All values below are estimates from a machine-learned model of what the named method would give, not calculations or measurements. Some random noise has been added.

For rhenium diboride-type rhenium diboride (10$\bar{1}$0) covered first with Cl impurities at 2.8e14 cm⁻² and then with ruthenium aluminide (110) (remark: not checked against measurements), we find the estimated r2SCAN relaxed separation energy per unit area to be 1.6 J m⁻².
Modelling the B–Ru complex (B_Ge–Ru_Ge) in diamond-cubic germanium (Fd-3m) with estimated HSE06, one finds that the binding energy (positive if they attract) (between neutral defects) is 0.5 eV.
The interstitial trapping energy for the defect in diamond-cubic Ge (Fd-3m) made by adding the Cr interstitial to a dopant-vacancy complex of composition CV (remark: all defects neutral), according to estimated HSE06, is 4.47 eV.
With the estimated HSE06 functional, the binding energy (neutral defects, positive if bound) for Pt in an interstitial position next to Zn in an interstitial position in tetragonal SrTiO₃ works out to 0.8 eV.
Estimated r2SCAN puts the segregation energy (minimum dopant energy over interface sites minus its energy within the semiconductor) for an interface between zirconium carbide and silicon(110) containing the S-on-Si substitution (remark: an idealized interface) at about -2.75 eV.
As for a single As atom replacing Si at the interface of Sc$_{2}$Pt on silicon(001) (remark: an idealized interface), the segregation energy (negative when the best interface site is more stable than a site inside the semiconductor) with estimated r2SCAN comes out at -0.89 eV.
